Estimates, from a fitted model

Columns: ML-estimated band gap [electron volts]; ML-estimated enthalpy of formation [eV/atom]; ML-estimated thermal conductivity κ [W/(m K)]; ML-estimated bulk modulus B [GPa]
NaBr0.8Cl0.2 is 7.01 -1.92 2.14 22
Sm3BS0.04Se2.96O3 is 2.01 -2.74 1.73 75
Rb6SiPt3Se8 is 1.56 -0.95 0.63 21
orthorhombic Sr2Zn0.5Mg0.5S5 (Pnma) is 2.80 -1.58 1.10 51
SnH5CI2.11Br0.89N2 is 1.79 -0.33 1.06 10
NaGaS2 is 3.55 -1.18 3.50 36
Zn0.25Sr0.75O is 4.23 -2.74 2.61 100
SrY6Ge7O24 is 5.37 -2.91 3.34 130